Properties predicted by machine learning for possibly hypothetical materials (not calculations).

ML-r2SCAN run on CaPdCuTi4 (space group Cmmm, No. 65) finished: Young modulus = 105 GPa